ML-DFT-r2SCAN gives amorphous Si28K3In69 (remark: a learned potential made the glass) a static dielectric constant of 23.1.
ML-r2SCAN+rVV10 gives CaSnSb<sub>2</sub> (P4/mmm) a plasma energy ħω_p of 6.71 eV.
ML-DFT-r2SCAN gives K<sub>4</sub>Ce<sub>3</sub>YS<sub>8</sub> (R-3m) a CBM effective mass of 1.35 mₑ.
ML-r2SCAN+rVV10 predicts that glassy SnGeSe (atomic ratio Sn:Ge:Se = 14:32:54) (remark: a learned potential made the glass) has a mass density of 4.92 g/cc.